However they are worded, all statements below give machine-learned estimates of the named method's results, not calculations or measurements. Some random noise has been added.

If ML-predicted DFT (r2SCAN) is used for substitutional aluminum on the Si site at the interface of a-Dy2O3 on SiGe(001) (remark: an idealized interface; a learned potential made the glass), the resulting dopant segregation energy is about -0.7 eV.
We report the ML-predicted hybrid DFT (HSE06) binding energy (positive if they attract) (between neutral defects) for a pair made of a W interstitial defect and a H dopant on an O site in baddeleyite (zirconium dioxide) as 2.26 eV.
Our ML-predicted DFT (r2SCAN) estimate of the segregation energy per dopant atom for the hydrogen interstitial at the interface of Si(001) with an overlayer of Er (hcp) (remark: an idealized interface) is about -2.1 eV.
For the Zr_i defect added to a vacancy whose nearest neighbours include four Be in diamond-cubic germanium (Fd-3m, No. 227), the interstitial detachment energy (cost of moving the added interstitial far from the cluster, all species neutral) at the ML-predicted hybrid DFT (HSE06) level of theory is 2.1 eV.
System: a complex of Pt in an interstitial position and Cu in an interstitial position (Pt<sub>i</sub>–Cu<sub>i</sub>) in rutile (TiO<sub>2</sub>); functional: ML-predicted hybrid DFT (HSE06); binding energy of the complex for neutral pair from neutral constituents (> 0 is attractive): 0.02 eV.
If ML-predicted hybrid DFT (HSE06) is used for the defect in diamond-cubic germanium made by adding interstitial silver to a monovacancy with three Zn substituted in its first shell, the resulting interstitial binding energy (relative to the existing neutral cluster and a distant neutral interstitial, positive if bound) is 2.8 eV.
If ML-predicted DFT (r2SCAN) is used for zinc at an interstitial site at the plane of contact between Mo3Si and Si(111) (remark: an idealized interface), the resulting best-site segregation energy is about -0.72 eV.
[ML-predicted hybrid DFT (HSE06)] The association energy (positive = bound) for neutral pair from neutral constituents for the Mn_i-Li_i associate in zinc blende GeSi (F-43m, an ordered alloy) is about 0.9 eV.
Evaluating the segregation energy (minimum dopant energy over interface sites minus its energy within the semiconductor) for a single zinc atom replacing Si located at the Si(001)/Pt3In boundary (remark: an idealized interface) with ML-predicted DFT (r2SCAN) gives -1.9 eV.
When Ti-terminated PbTiO3(100) covered first with fluorine at a coverage of 1.00 ML and then with Mo(110) (remark: not checked against measurements) is treated with ML-predicted DFT (r2SCAN), the relaxed work of separation is 0.4 J/m².
[ML-predicted hybrid DFT (HSE06)] The interstitial trapping energy for one silver atom in an interstitial position added to the GaV cluster in diamond-cubic Ge (Fd-3m) (remark: all defects neutral) is 3.6 eV.
ML-predicted DFT (r2SCAN) puts the segregation energy (best interface site versus semiconductor bulk, negative values favour pile-up) for the Mn_i defect at the plane of contact between ScGe (CrB type) and Ge(001) (remark: an idealized interface) at -2.5 eV.
In the ML-predicted DFT (r2SCAN) description of a film of Mo(110) on PtSi(111) with a sheet density of 9.0e14 sulfur atoms per cm² at the interface (remark: not checked against measurements), the work of adhesion (energy per area to part the interface into relaxed surfaces, leaving the impurity where the energy is lower) is 0.5 J/m².
Q: What is the ML-predicted DFT (r2SCAN) minimum segregation energy (interface minus semiconductor interior, at the most favourable site) for a single zirconium interstitial in the interfacial region of Ru/SiGe(001) (remark: an idealized interface)? A: -3.25 eV.
